Machine-learning estimates for possibly hypothetical materials:

1. Ga0.8125Al0.1875As/Ge heterojunction on GaSb(001): ML-HSE06 + SOC (remark: this method failed a lab check) conduction band discontinuity ΔEc (positive if higher in the second layer) -0.20 eV
2. MgS/Al0.25Ga0.75As0.25P0.75 heterojunction on AlAs0.8125Sb0.1875(001): ML-HSE06 + SOC (remark: this method failed a lab check) conduction band discontinuity ΔEc (positive if higher in the second layer) -0.50 eV
3. In0.375Ga0.625As0.0625Sb0.9375/In0.25Al0.75Sb on InAs0.5625Sb0.4375(001): ML-HSE06 + SOC (remark: this method failed a lab check) conduction band discontinuity ΔEc (positive if higher in the second layer) 0.89 eV
4. In0.25Ga0.75Sb/In0.125Ga0.875As0.25Sb0.75 on GaSb(001): ML-HSE06 + SOC (remark: this method failed a lab check) conduction band discontinuity ΔEc (positive if higher in the second layer) -0.22 eV
5. In0.375Al0.625As0.8125P0.1875/GaAs0.9375Sb0.0625 on In0.6875Ga0.3125P(001): ML-HSE06 + SOC (remark: this method failed a lab check) conduction band discontinuity ΔEc (positive if higher in the second layer) -0.48 eV
6. In0.5625Al0.125Ga0.3125As/Al0.125In0.875P heterojunction on AlAs0.375Sb0.625(001): ML-HSE06 + SOC (remark: this method failed a lab check) conduction band discontinuity ΔEc (positive if higher in the second layer) 0.41 eV
7. Ga0.0625Al0.9375As/Al0.9375In0.0625P heterojunction on GaP(001): ML-HSE06 + SOC (remark: this method failed a lab check) conduction band discontinuity ΔEc (positive if higher in the second layer) -0.12 eV
8. In0.5Ga0.5As/In0.5Al0.5As0.375P0.625 on In0.5Al0.5As0.375P0.625(001): ML-HSE06 + SOC (remark: this method failed a lab check) conduction band discontinuity ΔEc (positive if higher in the second layer) 0.67 eV